# ML estimates for materials that may not exist (not simulated directly)

ML-r²SCAN run on Mg3TaN4 (I4/mmm) finished: ΔHf = -1.0 eV atom⁻¹
ML-r²SCAN run on KNa3Ag2P2 (P1) finished: ΔHf = -0.4 eV atom⁻¹
ML-r²SCAN run on Na4TlRh3O8 (R-3m, no. 166) finished: ΔHf = -1.3 eV atom⁻¹
ML-r²SCAN run on RbCo3O6 (Cmcm, no. 63) finished: ΔHf = -1.3 eV atom⁻¹
ML-r²SCAN run on Li3Y2Sn4Te9 (Pc) finished: ΔHf = -0.9 eV atom⁻¹
ML-r²SCAN run on La2Ga3Br (P-6m2, no. 187) finished: ΔHf = -1.1 eV atom⁻¹
ML-r²SCAN run on Ta8VIn2MoN4 (P-6m2, no. 187) finished: ΔHf = -0.7 eV atom⁻¹
ML-HSEsol run on Ag16Al15BiTe8Se24 (P1) finished: ΔHf = -0.6 eV atom⁻¹
ML-r²SCAN run on Rb5NaPu3PbF21 (Pmmm, no. 47) finished: ΔHf = -3.4 eV atom⁻¹
ML-r²SCAN run on Zr12GaNi3Pd2 (P4/mcc) finished: ΔHf = -0.4 eV atom⁻¹
ML-r²SCAN run on BaSr2Ga9 (P-43m, no. 215) finished: ΔHf = -0.4 eV atom⁻¹
ML-HSE run on KCa2Nb3S10 (P21/m, no. 11) finished: ΔHf = -1.4 eV atom⁻¹
ML-r2SCAN+rVV10 run on TlWSbS6 (Ima2) finished: ΔHf = -0.4 eV atom⁻¹
ML-r2SCAN+U run on Bi2MgRuO8 (Cmmm, no. 65) finished: ΔHf = -1.3 eV atom⁻¹
ML-r²SCAN run on Pb2Al2S3 (P-3m1) finished: ΔHf = -0.8 eV atom⁻¹
ML-r²SCAN run on Ca4Zn3NiHg2Pd2 (I4/mmm, no. 139) finished: ΔHf = -0.5 eV atom⁻¹